A fitted model's guesses for possibly hypothetical materials.

When cubic SiGe (110) covered by trigonal NiTe2 (0001) is calculated with ML-r²SCAN+rVV10 with HSE06 band edges (remark: this method failed a lab check), the φBp is 0.31 eV.
When GeBi8Rh4O20 (I23, no. 197) is calculated with ML-HSE, the predicted band gap with SOC is 2.17 eV.
We ran ML-r²SCAN on WPd4Ta (Pmmm) (remark: probably metallic, and in good metals electrons carry most of the heat) and found that its minimum lattice thermal conductivity is 0.93 W/m-K.
When Sr2BiLaTe5 (Cmc21, no. 36) is calculated with ML-r²SCAN+rVV10 shifted to the HSE06 gap, the real part of the refractive index for E ∥ c at 589 nm is 3.97.
When Ca2In7Cu7Au3 (P-31m) is calculated with ML-r²SCAN, the ρλ product along the best axis is 12.2 ×10⁻¹⁶ Ω m².
When Cd0.125Mg0.875S/In0.125Ga0.875As0.875P0.125 on GaAs(001) is calculated with ML-HSE06+SOC, the predicted energy gap of Cd0.125Mg0.875S is 4.11 eV.
When RuCo4Ni3 (R-3m, no. 166) is calculated with ML-r²SCAN, the largest site-resolved magnetic moment is 2.10 μB.
We ran ML-r²SCAN on MnSn2V8WO28 (P-1, no. 2) and found that its longitudinal sound velocity is 4.83 km/s.
When InICl2 (P-1, no. 2) is calculated with ML-r²SCAN+SOC, the spin-splitting strength α in the conduction band is 0.0000 eV Å.
When Cmc21 ZrGeTe4(010) on I-42d MgSiAs2(110) is calculated with ML-r²SCAN+rVV10 with HSE06 band edges, the conduction band offset Ec(ZrGeTe4) − Ec(MgSiAs2) is -0.64 eV.
When YbGd3H7I3Cl3 (Pnma, no. 62) is calculated with ML-r²SCAN+rVV10 shifted to the HSE06 gap, the refractive index at a wavelength of 589 nm is 2.21.
When amorphous Sb6Te53Se41 (at.%) is calculated with ML-r²SCAN+rVV10 (remark: a learned potential made the glass), the average bond distance is 2.674 angstrom.